melt-quenched amorphous Al₀.₄₇Hf₀.₃Si₀.₁₇Ti₀.₀₆O₁.₇₆₅
functional: ML-r2SCAN with HSE06's shift
remark: a learned potential made the glass; this method failed a lab check
estimated E_Tauc: 4.49 eV

Zn₅Co₆Al (Immm)
functional: ML-r2SCAN
estimated bandgap: 0.00 eV

OsTa/a-HfO₂, interfacial oxygen 2 nm⁻²
functional: ML-r2SCAN
remark: a learned potential made the glass; this method failed a lab check
metal gate effective work function: 4.14 eV

NaMgGeO₂(BO₃) (Pbam)
functional: ML-r2SCAN
high-frequency dielectric constant ε∞ (r2SCAN): 2.95

La₂VAg₃Te₃S₄ (P4̄m2)
functional: ML-r2SCAN+rVV10
average lattice thermal conductivity κL at 300 K without isotope scattering (Boltzmann transport equation, r2SCAN): 0.97 W m⁻¹ K⁻¹

amorphous Al40Si38Ba22 oxide
functional: ML-r2SCAN+rVV10
remark: a learned potential made the glass
formation energy per atom (E_form): -3.19 eV atom⁻¹

NaH₂VO₄·H₂O (P2₁/m)
functional: ML-r2SCAN and r2SCAN+rVV10
ε_inf: 2.80

Mn₃RhAs₄ (P3̄m1)
functional: ML-r2SCAN
incompressibility: 89 GPa

BaAl₂O(BO₃)₂ (R32), Ge_B
functional: ML-HSE06
remark: further charges may be stable
acceptor ionization energy (0/−1): 3.94 eV

monolayer WSSe (S side down) on Ag(111)
functional: ML-r2SCAN+rVV10
unrelaxed interfacial cleavage energy: 0.65 J m⁻²

diamond(110) with an IrSi overlayer
functional: ML-r2SCAN
interface energy per unit area: 4.02 J m⁻²

amorphous SiO₂/HfO₂ with a mixed-oxide dipole layer (50% Ho, 50% Y)
functional: ML-r2SCAN
remark: a learned potential made the glass; this method failed a lab check; the HfO2 is largely crystalline
Vth change: -0.366 V

KGa₄O(OH)₃F₈ (Pm), (010) slab
functional: ML-r2SCAN
surface formation energy: 0.62 J m⁻²

NiPtZn₂ (P4/mmm), neutral Va_Ni, Ni-rich conditions
functional: ML-r2SCAN
defect formation energy: 0.84 eV

HfGeBr₄Cl₂ (Cm)
functional: ML-r2SCAN
E_f: -1.36 eV atom⁻¹

film of cubic CaO(100) on rhombohedral Cs₂O(0001)
functional: ML-r2SCAN+rVV10
remark: this method failed a lab check
separation work: 0.21 J m⁻²

Ta₅Ga₂As (I4/mcm)
functional: ML-r2SCAN
plasma frequency ωp: 3.06 eV

Ti6CrGa5 (Immm)
functional: ML-r2SCAN
shear modulus: 62 GPa

ordered Th₅Hf₂.₅Ti₀.₅O₁₆ (P6̄)
functional: ML-HSE06
estimated bandgap: 4.82 eV

ordered AlV₉Se₄.₅S₁₃.₅ (P3̄m1)
functional: ML-r2SCAN
plasma frequency ωp: 0.59 eV

Hg₃TeI₄ (P1̄)
functional: ML-r2SCAN
shear modulus: 4.69 GPa

FeGe₂(CN)₆ (P3̄)
functional: ML-HSE06
ε_inf: 3.21

CaGa2O4 (Pna21), F on O's site, in the growth that favours it most
functional: ML-r2SCAN with HSE06 band edges
remark: further charges may be stable
formation energy with the Fermi level at midgap: -0.12 eV

HfUN2 (P4/mmm)
functional: ML-r2SCAN
shear modulus: 131 GPa